According to ML-r2SCAN+rVV10, amorphous germanium-antimony-selenium (12 at.% Ge, 16 at.% Sb and 72 at.% Se) (remark: a learned potential made the glass) has an E-modulus of 16 GPa.
At the ML-r2SCAN+rVV10 level, amorphous Ta80Zr20 oxide (remark: a learned potential made the glass) shows an E-modulus of 98 GPa.
At the ML-r2SCAN+rVV10 level, amorphous Hf-Zn-Sn-In-O (cation ratio Hf:Zn:Sn:In = 34:32:27:7) (remark: a learned potential made the glass) shows an E-modulus of 123 GPa.
According to ML-r2SCAN+rVV10, amorphous Si0.534C0.284N0.182:H (12 at.% H, 2.429 g/cc) (remark: a learned potential made the glass) has an E-modulus of 178 GPa.
At the ML-r2SCAN+rVV10 level, amorphous aluminum-selenium (31 at.% Al and 69 at.% Se) (remark: a learned potential made the glass) shows an E-modulus of 26 GPa.
According to ML-r2SCAN+rVV10, amorphous arsenic-tellurium-selenium (40 at.% As, 36 at.% Te and 24 at.% Se) (remark: a learned potential made the glass) has an E-modulus of 18 GPa.
According to ML-r2SCAN+rVV10, amorphous Si62Al30B8 oxide (remark: a learned potential made the glass) has an E-modulus of 72 GPa.
At the ML-r2SCAN+rVV10 level, amorphous Si58Al42 oxynitride with 54% N (remark: a learned potential made the glass) shows an E-modulus of 186 GPa.
At the ML-r2SCAN+rVV10 level, amorphous Mo96La4 oxide (remark: a learned potential made the glass) shows an E-modulus of 41 GPa.
According to ML-r2SCAN+rVV10, amorphous Si0.628C0.372:H (22 at.% H, 2.415 g/cc) (remark: a learned potential made the glass) has an E-modulus of 158 GPa.
According to ML-r2SCAN+rVV10, amorphous Sr-Ti-Pb-O (cation ratio Sr:Ti:Pb = 50:33:17) (remark: a learned potential made the glass) has an E-modulus of 56 GPa.
According to ML-r2SCAN+rVV10, amorphous Bi47Ta32Al13Nb8 oxide (remark: a learned potential made the glass) has an E-modulus of 68 GPa.